{"compound": "Ba4HfMn3O12", "space_group": "R-3m, rhombohedral", "system": "T = 300 K", "method": "ML-r²SCAN+U", "median lifetime (heat carriers) [ps]": 13.2}
{"compound": "SrMgBi2O4F2", "space_group": "P4mm, tetragonal", "system": "T = 300 K", "method": "ML-r²SCAN+rVV10", "median lifetime (heat carriers) [ps]": 6.4}